Neural-network predictions.

[ML-DFT-r2SCAN] La2TaCu5Pt9 (space group No. 2): bulk modulus B = 175 GPa
[ML-r2SCAN+rVV10] Ba2Sc2Bi2P (space group I4/mmm): predicted electronic band gap = 0.00 eV
[ML-DFT-r2SCAN] Nb2GeC3 (10-11) surface (space group No. 194): surface energy = 1.46 J/m^2
[an ML model of the study of adsorption in HSE06 (starting from r2SCAN's structures)] scandium nitride (0001) surface (space group No. 194): E_ads of H2O (HSE06) = -0.62 eV
[ML-DFT-r2SCAN] Ir3Sn/a-SiO2 interface (remark: a learned potential made the glass; this method failed a lab check): effective workfunction Φ_eff = 4.56 eV
[ML-DFT-r2SCAN] Sr6TiNb2In3S15 (space group No. 2): isotopically pure average lattice thermal conductivity at 300 K (r2SCAN, BTE) = 0.98 W/m-K
[ML-r2SCAN, quasi-harmonic to first order] GeSeBr2 (space group No. 122): r²SCAN orientation-averaged coefficient of linear thermal expansion at 300 K = 26.7 ppm/°C
[ML-r2SCAN+rVV10] AgC3Pd4H5S (space group No. 14): bulk modulus B = 56 GPa
[ML-DFT-r2SCAN] Al3GaN4 (space group Cc): shear modulus = 126 GPa
[ML-r2SCAN+rVV10 with HSE06 band edges] zinc tin arsenide (space group No. 122), Sn-on-As antisite defect (SnAs) (remark: further charges may be stable): trap level Et − Ev (1−/0) = 0.38 eV
[ML-r2SCAN with hybrid band edges] a-Al0.9P0.1O1.6/Ge gate stack (remark: a learned potential made the glass; this method failed a lab check): Ec(Al0.9P0.1O1.6) - Ec(Ge) = 3.14 eV
[ML-r2SCAN+rVV10 with HSE06 band edges] Ga(010)–fluorite-type SrF2(111) interface: ΦBn = 3.47 eV
[ML-r2SCAN+rVV10] amorphous Sn54Ga27In19 oxide (remark: a learned potential made the glass): tensile modulus = 126 GPa
[an ML model of the study of adsorption in HSE06+D4 (starting from r2SCAN's structures)] HfZrN2 (10-14) surface (space group No. 166): energy of adsorption of OH from the D4-corrected HSE06 hybrid functional = -1.76 eV
[ML-DFT-r2SCAN] FeIr12Ge3 (space group P4/mmm): predicted electronic band gap = 0.00 eV
[ML-RPBE] Ti5Te4 (space group I4/m), (110) surface: DFT (RPBE) adsorption energy for C* = 2.73 eV
[ML-r2SCAN+rVV10] C12H14O4Zn (space group Cc): formation energy per atom = -0.34 eV per atom
[ML-DFT-r2SCAN] non-crystalline Fe–Co–P (46 at.% Fe, 37 at.% Co and 17 at.% P) (remark: a learned potential made the glass): energy of formation ΔEf = -0.09 eV per atom
[ML-DFT-r2SCAN] At2Ag7 (space group No. 63), neutral Ag monovacancy (VAg), Ag-rich regime: E_f = 0.26 eV
[ML-DFT-r2SCAN] a-SiO2/a-HfO2 (oxide layer: 50% In + 50% Sr) (remark: a learned potential made the glass; this method failed a lab check; the HfO2 is largely crystalline): Vth shift = -0.776 V
[ML-r2SCAN+rVV10] Si13H9F4I2POS (space group P21): predicted electronic band gap = 2.53 eV
[ML-DFT-r2SCAN] PdThSe2 (space group P3m1) (remark: without LO-TO splitting): highest phonon wavenumber at q = 0 (without LO–TO splitting) = 201 1/cm
[ML-r2SCAN+U and HSE06] Ca6ZnMnO8 (space group No. 123): εs = 23.0
[ML-DFT-HSE06] Pb2Br3Cl (space group No. 115): predicted electronic band gap = 3.73 eV